A machine-learned model estimated all of the following values to approximate the stated functional; they are not calculations or measurements. Some random noise has been added.

Property: neutral-state binding energy; system: a single S interstitial paired with a single Ag interstitial at nearest-neighbour distance in Y2O3; ML-estimated HSE06 value: 3.1 eV.
Checked the ML-estimated HSE06 binding energy (separated minus paired, all defects neutral) for Cu substituting for Mo immediately neighbouring the Sb_S substitutional defect in bulk 2H-MoS2 and got 0.89 eV.
Note that the ML-estimated HSE06 defect-defect binding energy for the Hf interstitial and interstitial Pd side by side in MgO (Fm-3m) (remark: all defects neutral) is 2.90 eV.
The ML-estimated HSE06 prediction for the pair binding energy (neutral charge states, negative if unbound) of Ag on the Ga sublattice and Mg at a site normally held by Ga side by side in β-Ga2O3 is 0.4 eV.
The entry for a defect pair in rutile GeO2 with an interstitial Al atom next to a single Bi atom replacing Ge records the ML-estimated HSE06 binding energy (neutral pair relative to its separate neutral parts, positive if bound) as about 0.9 eV.
For the defect-defect binding energy for an extra Hf atom between lattice sites immediately neighbouring Cr substituting for In in In2O3 (remark: all defects neutral), the ML-estimated HSE06 value is 1.4 eV.
Note that the ML-estimated HSE06 binding energy (neutral pair relative to its separate neutral parts, positive if bound) for the nearest-neighbour configuration of substitutional Li on the La site and an extra Co atom between lattice sites in LaAlO3 (R-3c) is 5.37 eV.
Applied to LaAlO3 containing one H atom in place of a host O atom and one Ni atom in place of a host La atom as nearest neighbours, ML-estimated HSE06 gives the neutral-state binding energy as about 1.0 eV.
In this work, the defect-pair binding energy (all species neutral, positive for attraction) for rhombohedral LaAlO3 with the Nb_La substitutional defect sitting right next to interstitial Cl at the ML-estimated HSE06 level is 6.5 eV.
Property: pair binding energy (energy of the isolated neutral defects minus that of the neutral pair); system: an interstitial Co atom in the first coordination shell of the Cl_Te substitutional defect in ZnTe (F-43m); ML-estimated HSE06 value: 0.93 eV.
The ML-estimated HSE06 data give the binding energy (separated minus paired, all defects neutral) for Pd on the Mo sublattice paired with the F adatom at nearest-neighbour distance in monolayer MoSe2 as 2.07 eV.
